Machine-learning estimates, not calculations

Calcium on the zirconium site next to a tungsten atom occupying a zirconium site in monoclinic ZrO2 was studied in surrogate HSE06, where its binding energy (positive if they attract) (Ca_Zr(-2) + W_Zr(0) → Ca_Zr–W_Zr(-2)) equals 0.15 eV.
The nearest-neighbour pair of an extra C atom between lattice sites and Y occupying one Ga site in monoclinic Ga2O3 was studied in ML-predicted HSE06, where its binding energy (positive if they attract) (Y_Ga(0) + C_i(+1) → Y_Ga–C_i(+1)) equals 0.05 eV.
F on O's site next to Sn on Hf's site in ferroelectric orthorhombic HfO2 was studied in ML-HSE06, where its binding energy (positive if they attract) (F_O(+1) + Sn_Hf(0) → F_O–Sn_Hf(+1)) equals 0.13 eV.
Cd(C) diffusing via V(C) with charge +2 in SiC (F-43m) (3C) was studied in ML-estimated r2SCAN, where its migration barrier equals 4.85 eV.
The Fe_Si-H_i pair in α-quartz SiO2 was studied in estimated HSE06 (remark: shallow levels aren't counted), where its transition level above valence band (0/-2) equals 6.39 eV.
A N atom occupying an O site next to Sn substituting for Al in corundum (Al2O3) was studied in surrogate HSE06, where its binding energy at E_F = the conduction band's bottom equals -0.38 eV.
The nearest-neighbour pair of the F_N substitutional defect and the Y_Ga substitutional defect in wurtzite GaN (P63mc) was studied in ML-HSE06, where its binding energy (positive if they attract) (between neutral defects) equals 0.8 eV.
Within surrogate r2SCAN, mobile interstitial Mn, q = +2 in TiO2 (I41/amd) (anatase) is found to have an activation energy for migration of 0.76 eV.